# Properties predicted by machine learning

1. La4P3S(201) slab [Cmmm, #65]: ML-r²SCAN surface energy per unit area 0.7 J m⁻²
2. Cs5Te [Pmmn], (103) surface: ML-r²SCAN surface energy per unit area 0.1 J m⁻²
3. HfRhZnAs2(11-20) slab [P3m1, #156]: ML-r²SCAN surface energy per unit area 1.0 J m⁻²
4. ScGeBi [Cmcm], (101) surface: ML-r2SCAN+rVV10 surface energy per unit area 0.8 J m⁻²
5. Sr2B6O11(01-1) slab [P-1, #2]: ML-r2SCAN+rVV10 surface energy per unit area 0.7 J m⁻²
6. BaNi3C [Pm-3m], (110) surface: ML-r²SCAN surface energy per unit area 0.9 J m⁻²
7. LaZnInTe3(100) slab [P21/m, #11]: ML-r2SCAN+rVV10 surface energy per unit area 0.3 J m⁻²
8. Li2Ti4N5(20-1) slab [C2/m, #12]: ML-r²SCAN surface energy per unit area 1.1 J m⁻²
9. Eu2MoO6(42-1) slab [C2/c, #15]: ML-r²SCAN surface energy per unit area 0.8 J m⁻²
10. Y4Ni3Sn4 [R3], (11-20) surface: ML-r²SCAN surface energy per unit area 1.2 J m⁻²
11. Ba2Au7Zn [P-4m2], (113) surface: ML-r²SCAN surface energy per unit area 0.7 J m⁻²
12. Zr3Nb3Cu6Ag4(101) slab [P4/mmm, #123]: ML-r2SCAN+rVV10 surface energy per unit area 2.1 J m⁻²
13. Ca2GaGeN [P21/m], (102) surface: ML-r2SCAN+rVV10 surface energy per unit area 0.9 J m⁻²
14. Sr(IO3)2·H2O(210) slab [P21/c, #14]: ML-r²SCAN surface energy per unit area 0.3 J m⁻²
15. Zn2Fe3Ir3CN(100) slab [P4mm, #99]: ML-r²SCAN surface energy per unit area 1.8 J m⁻²
16. LaMg2Bi3(010) slab [Ibam, #72]: ML-r2SCAN+rVV10 surface energy per unit area 0.5 J m⁻²